Estimated by a model fitted to DFT

| compound | system | method | remark | charge-state transition level (3-/2-) referenced to the VBM [eV] |
|---|---|---|---|---|
| monoclinic hafnium oxide | (Mn_Hf–Cr_i) defect complex | ML-estimated DFT-HSE06 | shallow levels aren't counted | 5.08 |